# Surrogate-model predictions

* amorphous Hf–La–O–N (29.7 at.% Hf, 5.2 at.% La, 60.5 at.% O and 4.6 at.% N): ML-r2SCAN with HSE06's shift (remark: a learned potential made the glass; this method failed a lab check) predicted optical band gap Eg from the Tauc plot 4.51 eV